Surrogate-model predictions

| Formula | Theory | Remark | Work of separation [J/m²] |
|---|---|---|---|
| P63mc Ru7B3(0001) on Fm-3m CeO2(111) | ML-estimated r2SCAN+rVV10 | this method failed a lab check: work of separation | 2.2 |
| body-centered tetragonal In(110)/tetragonal Ni2B(211) | ML-estimated r2SCAN+rVV10 | - | 2.5 |
| orthorhombic Ru2Si(100)/C49 ZrSi2(021) | ML-estimated r2SCAN+rVV10 | - | 4.6 |
| antiperovskite Ti3AlN(110)/cubic Cu3TaSe4(110) | ML-estimated r2SCAN+rVV10 | this method failed a lab check: work of separation | 2.6 |
| orthorhombic Sr2Sn(001)/α-CdP2(100) | ML-estimated r2SCAN+rVV10 | - | 1 |
| cubic LaRh2(111)/tetragonal Nb4O5(100) | ML-estimated r2SCAN+rVV10 | - | 2.8 |
| rhombohedral NiBr2(0001)/rhombohedral Sb2Te3(0001) | ML-estimated r2SCAN+rVV10 | - | 0.2 |
| tetragonal Sn(110)/cubic ZrN(100) | ML-estimated r2SCAN+rVV10 | - | 1.4 |
| Ir(001) deposited on Ti5Si3(10−10) (Mn5Si3 type) | ML-estimated r2SCAN+rVV10 | this method has passed no lab check, and failed one on pairs that react | 5.7 |
| Ce(111) on Pd2Si(0001) (Fe2P structure) | ML-estimated r2SCAN+rVV10 | this method has passed no lab check, and failed one on pairs that react | 3.1 |
| P-3m1 SrMg2As2(0001) on Fm-3m AgCl(110) | ML-estimated r2SCAN+rVV10 | - | 1.3 |
| tetragonal Bi2O2Se(103)/trigonal MgBe2N2(0001) | ML-estimated r2SCAN+rVV10 | - | 0.8 |